Properties predicted by machine learning for known or invented materials (not calculations)

[an ML model of a dielectric-dependent hybrid + spin-orbit coupling] Pb₀.₅Ca₀.₅HfO₃/Na₀.₅K₀.₅TaO₃ interface, (001) orientation, at the in-plane lattice constant of PbZr₀.₂₅Hf₀.₇₅O₃ (remark: this method failed a lab check): VBO (Ca₀.₅Pb₀.₅HfO₃ relative to K₀.₅Na₀.₅TaO₃) = 0.8 eV